Estimates, from a fitted model

Columns: ML-estimated Debye characteristic temperature [K]; ML-estimated melting point [kelvins]; ML-estimated bulk modulus [GPa]
Cd₇Sb₁₀ (cadmium antimonide) (Fdd2) = 175 695 44.5
Zr₃Sb (zirconium antimonide) = 213 2001 102
GeNbAu₂ = 177 1307 155
GaCuSe₀.₉₉S₁.₀₁ = 300 1358 80
Y₄Sc₅Cu₆ intermetallic = 243 1105 66
NdNiSn₅ intermetallic = 238 1071 71
LiNiPS4 = 300 1065 33.6
La₀.₅Ho₀.₅ intermetallic = 157 1350 35.0
Ba3Ga9B36C = 730 2013 147
Ti₂BS (P6₃/mmc) = 650 2242 163
ZrRuGe (zirconium ruthenium germanide) = 402 2150 188
Al₂Cr₃C (aluminum chromium carbide) = 456 1617 163
Cs₂Se (cesium selenide) = 114 919 13.8
TbSbO = 242 1760 75
Ag₅Te₃ (silver telluride) = 153 1059 55
TaNi2.44Zr0.56 = 342 1786 192
PrNi₃B₂ (praseodymium nickel boride) = 454 1658 160
Sb₀.₉₅Si₀.₀₅ = 197 710 40.9
As₂BaS₆ = 210 935 24.3
Ca₃NiBaO₆ (calcium nickel barium oxide) = 443 1830 115
SrSn0.6Al0.4Ge = 247 1146 47.0
YbO₆ (ytterbium oxide) (Pm3̄m) = 244 643 26.2
YRh₄.₉₈Ru₀.₀₂ intermetallic = 359 2035 188
SmFeGa0.08B3.92 = 702 2198 193
Eu0.96Zn4Cu0.1Ni11.84 = 362 1408 154
Lu5Sn4 = 219 1768 70
TlH₂N₃S = 175 443 15.5
Ag2.66Rh5B1.4Si0.6 = 312 1515 198
CoAs₄ (cobalt arsenide) = 398 1146 114
Mg₂.₉Cd₀.₁Sb₀.₄₉₇₅Bi₁.₄₉₂₅Te₀.₀₁ (P3̄m1) = 178 1054 40.7
NiZn₃ intermetallic = 355 1123 114
Ta₃Mn₃BiSe₇ (tantalum manganese bismuth selenide) = 181 1480 59